Machine-learning estimates, not calculations

Crystal & Symmetry & System & Functional & Result \\
\hline
periclase (magnesia) & - & nearest-neighbor Cr$_\text{i}$–Y$_\text{Mg}$ pair & estimated HSE06 & binding energy E$_b$ ((Y$_\text{Mg}$–Cr$_\text{i}$) (q = +1) formed from Y$_\text{Mg}$ (q = +1) + Cr$_\text{i}$ (q = 0), positive means attraction) 0.38 eV \\
zinc-blende ZnS & - & sodium interstitial defect adjacent to a potassium-on-zinc substitution & estimated HSE06 & binding energy E$_b$ (E$_F$ at the CBM, positive means attraction) 0.65 eV \\
cubic yttria & Ia$\bar{3}$, No. 206 & nearest-neighbor Si$_\text{Y}$–K$_\text{Y}$ pair & estimated HSE06 & binding energy E$_b$ (neutral pair from neutral constituents, positive means attraction) 5.09 eV \\
wurtzite AlN & P63mc & interstitial Li next to interstitial N & ML-HSE06 & binding energy E$_b$ ((Li$_\text{i}$–N$_\text{i}$) (q = 0) formed from Li$_\text{i}$ (q = +1) + N$_\text{i}$ (q = -1), positive means attraction) 1.37 eV \\
monoclinic hafnia & P2$_1$/c, No. 14 & nearest-neighbor F$_\text{i}$–La$_\text{Hf}$ pair & estimated HSE06 & binding energy E$_b$ (neutral pair from neutral constituents, positive means attraction) 1.79 eV \\
A-lanthana & - & nearest-neighbor Fe$_\text{i}$–Si$_\text{La}$ pair & ML-estimated HSE06 & binding energy E$_b$ ((Si$_\text{La}$–Fe$_\text{i}$) (q = -1) formed from Si$_\text{La}$ (q = -1) + Fe$_\text{i}$ (q = 0), positive means attraction) 1.09 eV \\
zinc-blende CdTe & F-43m & Ag on Cd's site next to Li on Cd's site & estimated HSE06 & binding energy E$_b$ (neutral pair from neutral constituents, positive means attraction) 0.14 eV \\
hexagonal gallium(III) nitride & - & nearest-neighbor P$_\text{Ga}$–Cd$_\text{Ga}$ pair & estimated HSE06 & binding energy E$_b$ (neutral pair from neutral constituents, positive means attraction) 3.54 eV \\
4H-silicon carbide & - & nearest-neighbor K$_\text{i}$–Bi$_\text{Si}$ pair & surrogate HSE06 & binding energy E$_b$ ((Bi$_\text{Si}$–K$_\text{i}$) (q = 0) formed from Bi$_\text{Si}$ (q = -1) + K$_\text{i}$ (q = +1), positive means attraction) 0.73 eV \\
diamond cubic Si & Fd-3m & Ag on Si's site next to Ge on Si's site & surrogate HSE06 & binding energy E$_b$ ((Ag$_\text{Si}$–Ge$_\text{Si}$) (q = 0) formed from Ag$_\text{Si}$ (q = 0) + Ge$_\text{Si}$ (q = 0), positive means attraction) 0.11 eV \\
anatase titania & I4$_1$/amd, No. 141 & nearest-neighbor O$_\text{i}$–Be$_\text{Ti}$ pair & ML-HSE06 & binding energy E$_b$ (neutral pair from neutral constituents, positive means attraction) 1.59 eV \\
θ-aluminum oxide & C2/m, No. 12 & nearest-neighbor O$_\text{i}$–P$_\text{O}$ pair & estimated HSE06 & binding energy E$_b$ ((P$_\text{O}$–O$_\text{i}$) (q = -3) formed from P$_\text{O}$ (q = -1) + O$_\text{i}$ (q = -2), positive means attraction) -0.46 eV \\
tetragonal SrTiO3 & I4/mcm & Ba on Sr's site next to S on O's site & ML-HSE06 & binding energy E$_b$ ((Ba$_\text{Sr}$–S$_\text{O}$) (q = +6) formed from Ba$_\text{Sr}$ (q = 0) + S$_\text{O}$ (q = +6), positive means attraction) -0.04 eV \\
tungstenite (tungsten disulphide) & P6$_3$/mmc, No. 194 & nearest-neighbor Co$_\text{i}$–Hf$_\text{W}$ pair & estimated HSE06 & binding energy E$_b$ (E$_F$ at the VBM, positive means attraction) 0.6 eV \\
HZO & Pc, No. 7 & nearest-neighbor Si$_\text{Zr}$–Mg$_\text{Zr}$ pair, compositionally ordered alloy & estimated HSE06 & binding energy E$_b$ ((Mg$_\text{Zr}$–Si$_\text{Zr}$) (q = -2) formed from Mg$_\text{Zr}$ (q = -2) + Si$_\text{Zr}$ (q = 0), positive means attraction) 0.48 eV \\
cuprite (copper(I) oxide) & - & nearest-neighbor N$_\text{i}$–Mg$_\text{Cu}$ pair & surrogate HSE06 & binding energy E$_b$ ((Mg$_\text{Cu}$–N$_\text{i}$) (q = +1) formed from Mg$_\text{Cu}$ (q = +1) + N$_\text{i}$ (q = 0), positive means attraction) 0.76 eV \\
monoclinic ZrO2 & P21/c & Nb on Zr's site next to interstitial Cr & ML-estimated HSE06 & binding energy E$_b$ ((Nb$_\text{Zr}$–Cr$_\text{i}$) (q = +3) formed from Nb$_\text{Zr}$ (q = +1) + Cr$_\text{i}$ (q = +2), positive means attraction) -0.14 eV \\
c-boron nitride & - & nearest-neighbor Mg$_\text{B}$–Ba$_\text{B}$ pair & surrogate HSE06 & binding energy E$_b$ ((Ba$_\text{B}$–Mg$_\text{B}$) (q = 0) formed from Ba$_\text{B}$ (q = +1) + Mg$_\text{B}$ (q = -1), positive means attraction) 1.7 eV \\
2H-MoS2 & P63/mmc & La on Mo's site next to Re on Mo's site & ML-predicted HSE06 & binding energy E$_b$ ((La$_\text{Mo}$–Re$_\text{Mo}$) (q = -1) formed from La$_\text{Mo}$ (q = -1) + Re$_\text{Mo}$ (q = 0), positive means attraction) 0.11 eV \\
cubic indium(III) oxide & - & nearest-neighbor Be$_\text{In}$–Ag$_\text{In}$ pair & ML-HSE06 & binding energy E$_b$ ((Ag$_\text{In}$–Be$_\text{In}$) (q = 0) formed from Ag$_\text{In}$ (q = 0) + Be$_\text{In}$ (q = 0), positive means attraction) 1.08 eV \\
zinc blende gallium(III) arsenide & - & nearest-neighbor V$_\text{As}$–Mn$_\text{Ga}$ pair & ML-HSE06 & binding energy E$_b$ (E$_F$ at the VBM, positive means attraction) 0.69 eV \\
IGZO & P2/m, No. 10 & nearest-neighbor Zn$_\text{Ga}$–Fe$_\text{In}$ pair, compositionally ordered alloy & surrogate HSE06 & binding energy E$_b$ ((Fe$_\text{In}$–Zn$_\text{Ga}$) (q = 0) formed from Fe$_\text{In}$ (q = 0) + Zn$_\text{Ga}$ (q = 0), positive means attraction) 0.3 eV \\
CuAu-I ordered GaInAs$_2$ & P$\bar{4}$m2, No. 115 & nearest-neighbor Mg$_\text{Ga}$–C$_\text{As}$ pair, compositionally ordered alloy & estimated HSE06 & binding energy E$_b$ (E$_F$ at the CBM, positive means attraction) -0.14 eV \\
hafnon (hafnium orthosilicate) & - & nearest-neighbor V$_\text{Hf}$–La$_\text{Hf}$ pair & surrogate HSE06 & binding energy E$_b$ ((La$_\text{Hf}$–V$_\text{Hf}$) (q = 0) formed from La$_\text{Hf}$ (q = -1) + V$_\text{Hf}$ (q = +1), positive means attraction) 0.91 eV \\